Task: estimate the ML-DFT-r2SCAN result for LaHf₃Ti₄As₄ (F4̄3m).
Answer: rigidity modulus 58 GPa